A fitted model's guesses for known or invented materials (not calculations):

Ca4Pd3Ge (calcium palladium germanide) [Pmm2, No. 25]
functional: ML-r2SCAN
estimated E_g: 0.00 eV

Ti4Ni2Pt3 intermetallic [Cmmm, No. 65]
functional: ML-r2SCAN
ρ(300 K): 40.0 μΩ·cm